{"formula": "Zn3Te2Se", "sg": "Cc", "case": "Sb on Te's site", "xc": "an ML model of the study of a defect (r2SCAN+rVV10, against HSE06's band edges, with one trapped carrier's self-interaction removed)", "remark": "further charges may be stable", "E_form (mid-gap Fermi level, growth conditions favoring the defect) [eV]": 0.34}
{"formula": "C8H7N3O3", "sg": "Cc", "case": "Ra(O) defect, at the chemical potential limit most favorable to the defect", "xc": "ML-r2SCAN with HSE06 band edges", "remark": "further charges may be stable", "defect formation enthalpy with the Fermi energy at midgap [eV]": 4.39}
{"formula": "RbPrSe2", "sg": "P4/nmm", "case": "H(i) defect", "xc": "an ML model of the study of a defect (r2SCAN+rVV10, against HSE06's band edges)", "remark": "further charges may be stable", "E_form (mid-gap Fermi level, growth conditions favoring the defect) [eV]": 1.61}
{"formula": "Mg18GeSe6S13", "sg": "R3", "case": "O(S) defect", "xc": "an ML model of the study of a defect (r2SCAN+rVV10, against HSE06's band edges, with one trapped carrier's self-interaction removed)", "remark": "further charges may be stable", "E_form (mid-gap Fermi level, growth conditions favoring the defect) [eV]": 1.16}
{"formula": "CdSiAsP", "sg": "Cc", "case": "P(As) defect, at the chemical potential limit most favorable to the defect", "xc": "ML-r2SCAN with HSE06 band edges", "remark": "further charges may be stable", "defect formation enthalpy with the Fermi energy at midgap [eV]": -0.02}
{"formula": "Sr2MgGe2O7", "sg": "P-421m", "case": "N(O) defect, at the chemical potential limit most favorable to the defect", "xc": "ML-r2SCAN with HSE06 band edges", "remark": "further charges may be stable", "defect formation enthalpy with the Fermi energy at midgap [eV]": 2.58}
{"formula": "ScPdAs", "sg": "F-43m", "case": "V(Sc) defect, at the chemical potential limit most favorable to the defect", "xc": "ML-r2SCAN with HSE06 band edges", "remark": "further charges may be stable", "defect formation enthalpy with the Fermi energy at midgap [eV]": 0.47}
{"formula": "magnesium germanium arsenide", "sg": "I-42d", "case": "Mn(Mg) defect", "xc": "an ML model of the study of a defect (r2SCAN, against HSE06's band edges)", "remark": "further charges may be stable", "E_form (mid-gap Fermi level, growth conditions favoring the defect) [eV]": 0.14}
{"formula": "YZnPO", "sg": "R-3m", "case": "Y-site vanadium, at the chemical potential limit most favorable to the defect", "xc": "ML-r2SCAN with HSE06 band edges", "remark": "further charges may be stable", "defect formation enthalpy with the Fermi energy at midgap [eV]": 1.33}
{"formula": "K2SrHf3CdF18", "sg": "P21", "case": "Sr(i) defect, at the chemical potential limit most favorable to the defect", "xc": "ML-r2SCAN with HSE06 band edges", "remark": "further charges may be stable", "defect formation enthalpy with the Fermi energy at midgap [eV]": -0.34}
{"formula": "La4Si2O7Se3", "sg": "I41/amd", "case": "Gd(La) defect, at the chemical potential limit most favorable to the defect", "xc": "ML-r2SCAN with HSE06 band edges", "remark": "further charges may be stable", "defect formation enthalpy with the Fermi energy at midgap [eV]": -0.09}
{"formula": "cadmium diarsenide", "sg": "I4122", "case": "C(As) defect, at the chemical potential limit most favorable to the defect", "xc": "ML-r2SCAN+rVV10 with HSE06 band edges", "remark": "further charges may be stable", "defect formation enthalpy with the Fermi energy at midgap [eV]": 3.27}
{"formula": "Al3Ga9Cu4Hg8Se24", "sg": "P1", "case": "V(Se) defect, at the chemical potential limit most favorable to the defect", "xc": "ML-r2SCAN+rVV10 with HSE06 band edges", "remark": "further charges may be stable", "defect formation enthalpy with the Fermi energy at midgap [eV]": 1.35}
{"formula": "AgAsS2", "sg": "C2/c", "case": "V(As) defect, at the chemical potential limit most favorable to the defect", "xc": "ML-r2SCAN with HSE06 band edges", "remark": "further charges may be stable", "defect formation enthalpy with the Fermi energy at midgap [eV]": 0.91}
{"formula": "zinc metaarsenite", "sg": "P42/mbc", "case": "V(O) defect, at the chemical potential limit most favorable to the defect", "xc": "ML-r2SCAN with HSE06 band edges", "remark": "further charges may be stable", "defect formation enthalpy with the Fermi energy at midgap [eV]": 1.60}
{"formula": "Mg2TaN3", "sg": "C2/m", "case": "Zr(Ta) defect, at the chemical potential limit most favorable to the defect", "xc": "ML-r2SCAN with HSE06 band edges", "remark": "further charges may be stable", "defect formation enthalpy with the Fermi energy at midgap [eV]": 0.54}
{"formula": "Ag2Ga2TeSe3", "sg": "C2", "case": "Pt(Se) defect, at the chemical potential limit most favorable to the defect", "xc": "ML-r2SCAN+rVV10 with HSE06 band edges", "remark": "further charges may be stable", "defect formation enthalpy with the Fermi energy at midgap [eV]": 1.90}
{"formula": "HgZn4BeTe6", "sg": "P-421m", "case": "Co(Hg) defect, at the chemical potential limit most favorable to the defect", "xc": "ML-r2SCAN with HSE06 band edges", "remark": "further charges may be stable", "defect formation enthalpy with the Fermi energy at midgap [eV]": 0.35}
{"formula": "Mg2ZnSeS2", "sg": "Cmc21", "case": "Al(Zn) defect, at the chemical potential limit most favorable to the defect", "xc": "ML-r2SCAN with HSE06 band edges", "remark": "further charges may be stable", "defect formation enthalpy with the Fermi energy at midgap [eV]": -0.53}
{"formula": "silicon disulfide", "sg": "P-3m1", "case": "P(S) defect", "xc": "an ML model of the study of a defect (r2SCAN+rVV10, against HSE06's band edges)", "remark": "further charges may be stable", "E_form (mid-gap Fermi level, growth conditions favoring the defect) [eV]": 1.66}
{"formula": "La2Hf2Te7", "sg": "C2/m", "case": "Ho(La) defect, at the chemical potential limit most favorable to the defect", "xc": "ML-r2SCAN with HSE06 band edges", "remark": "further charges may be stable", "defect formation enthalpy with the Fermi energy at midgap [eV]": 0.19}
{"formula": "chalcopyrite cadmium silicon phosphide", "case": "Si(P) defect", "xc": "an ML model of the study of a defect (r2SCAN, against HSE06's band edges)", "remark": "further charges may be stable", "E_form (mid-gap Fermi level, growth conditions favoring the defect) [eV]": 1.24}
{"formula": "indium(III) arsenide", "sg": "P63mc", "case": "K(i) defect", "xc": "an ML model of the study of a defect (r2SCAN+rVV10, against HSE06's band edges)", "remark": "further charges may be stable", "E_form (mid-gap Fermi level, growth conditions favoring the defect) [eV]": 1.09}
{"formula": "Nd2SmPa3O12", "sg": "Fddd", "case": "V(O) defect, at the chemical potential limit most favorable to the defect", "xc": "ML-r2SCAN with HSE06 band edges", "remark": "further charges may be stable", "defect formation enthalpy with the Fermi energy at midgap [eV]": -1.74}
{"formula": "Hf2Ni2AlBi", "sg": "I-42d", "case": "Bi vacancy, in the growth that favours it most", "xc": "ML-r2SCAN+rVV10 with HSE06 band edges", "remark": "further charges may be stable", "defect formation enthalpy with the Fermi energy at midgap [eV]": 4.26}
{"formula": "hafnium(IV) nitride", "sg": "I-43m", "case": "V(Hf) defect, at the chemical potential limit most favorable to the defect", "xc": "ML-r2SCAN with HSE06 band edges", "remark": "further charges may be stable", "defect formation enthalpy with the Fermi energy at midgap [eV]": 4.97}
{"formula": "C2H4N3O4PZn", "sg": "Pca21", "case": "V(P) defect, at the chemical potential limit most favorable to the defect", "xc": "ML-r2SCAN with HSE06 band edges", "remark": "further charges may be stable", "defect formation enthalpy with the Fermi energy at midgap [eV]": 6.05}
{"formula": "zinc germanium arsenide", "sg": "I-42d", "case": "Li(Zn) defect, at the chemical potential limit most favorable to the defect", "xc": "ML-r2SCAN with HSE06 band edges", "remark": "further charges may be stable", "defect formation enthalpy with the Fermi energy at midgap [eV]": 0.23}
{"formula": "AgHg2ScTe4", "sg": "I-42m", "case": "V(Sc) defect, at the chemical potential limit most favorable to the defect", "xc": "ML-r2SCAN+rVV10 with HSE06 band edges", "remark": "further charges may be stable", "defect formation enthalpy with the Fermi energy at midgap [eV]": 1.34}
{"formula": "FeSbS", "sg": "P21/c", "case": "N(S) defect, at the chemical potential limit most favorable to the defect", "xc": "ML-r2SCAN with HSE06 band edges", "remark": "further charges may be stable", "defect formation enthalpy with the Fermi energy at midgap [eV]": 2.49}
{"formula": "apatite-type Sr5As3O12F", "case": "V(O) defect, at the chemical potential limit most favorable to the defect", "xc": "ML-r2SCAN with HSE06 band edges", "remark": "further charges may be stable", "defect formation enthalpy with the Fermi energy at midgap [eV]": 0.61}
{"formula": "CaAs", "sg": "P-62m", "case": "Sn on As's site, in the growth that favours it most", "xc": "ML-r2SCAN+rVV10 with HSE06 band edges", "remark": "further charges may be stable", "defect formation enthalpy with the Fermi energy at midgap [eV]": 1.67}